Rough figures, taken from calculations and perturbed at random

{"compound": "α-quartz SiO2", "system": "Na atom at an interstitial site beside C on the Si site", "method": "approximate HSE06", "remark": "C_Si–Na_i can rearrange into a lower defect", "binding energy when E_F lies at mid-gap [eV]": 0.41}
{"compound": "sapphire (Al2O3)", "system": "complex of germanium replacing an aluminum atom and hafnium at an aluminum site", "method": "approximate HSE06", "binding energy (positive if they attract) (Ge_Al(-1) + Hf_Al(0) → Ge_Al–Hf_Al(-1)) [eV]": 1.1}
{"compound": "tetragonal SrTiO3", "system": "vacant Ti site beside La on the Sr site", "method": "approximate HSE06", "remark": "sensitive to the host's soft mode; the perfect host can distort, which the reference lacks; La_Sr–v_Ti can rearrange into a lower defect; v_Ti can rearrange into a lower defect", "complex binding energy with E_F at the conduction band's bottom [eV]": 0.13}
{"compound": "4H-SiC", "space_group": "P63mc", "system": "complex of a germanium atom occupying a silicon site and phosphorus in place of one silicon atom", "method": "approximate HSE06", "binding energy for Ge_Si(0) + P_Si(+1) → Ge_Si–P_Si(+1) [eV]": -0.03}
{"compound": "monoclinic HfO2", "system": "Lu on Hf's site next to Nb on Hf's site", "method": "approximate HSE06", "Fermi-level-dependent binding energy at the host's own trapped hole's level [eV]": 0.08}
{"compound": "Hf0.5Zr0.5O2 in hafnia's polar orthorhombic form, with Hf and Zr in alternate (001) planes", "system": "W_Hf-Y_Zr pair", "method": "approximate HSE06", "remark": "some electrons of W_Hf–Y_Zr(-5) may be the host's own; some electrons of W_Hf(-4) may be the host's own", "binding energy (positive if they attract) (W_Hf(-4) + Y_Zr(-1) → W_Hf–Y_Zr(-5)) [eV]": -0.42}
{"compound": "diamond cubic Si", "space_group": "Fd-3m", "system": "complex of a Te_Si substitution and interstitial fluorine", "method": "approximate HSE06", "binding energy of the +1 complex [eV]": 2.11}
{"compound": "wurtzite GaN", "system": "complex of an arsenic atom occupying a nitrogen site and a magnesium atom occupying a gallium site", "method": "approximate HSE06", "remark": "As_N–Mg_Ga can rearrange into a lower defect", "binding energy in the neutral charge state [eV]": 1.46}